At the ML-r2SCAN+U level, BaPrMn2O5 [P4/mmm] (remark: 4f moments left out) shows a magnetisation μ_0M of 0.001 T.

According to ML-r²SCAN, trigonal TiMn₄Ge₂ [P3̄] has a magnetisation μ_0M of 0.233 T.

According to ML-r²SCAN, monoclinic HgPu(PO₄)₂ [C2/m] has a magnetisation μ_0M of 0.262 T.

At the ML-r²SCAN level, hexagonal MoCrSe [P6̄2m] shows a magnetisation μ_0M of 0.065 T.

According to ML-r2SCAN+U+rVV10, trigonal TiLaReO₇ [P3̄] has a magnetisation μ_0M of 0.004 T.

According to ML-r2SCAN+U, trigonal CuTeRuO₆ [P3̄1c] has a magnetisation μ_0M of 0.236 T.

According to ML-r2SCAN+U, triclinic NiKF₆ [P1̄] has a magnetisation μ_0M of 0.081 T.

At the ML-r²SCAN level, triclinic Sc₁₈V₃Ga₄Cu₁₅Ru₄ [P1] shows a magnetisation μ_0M of 0.013 T.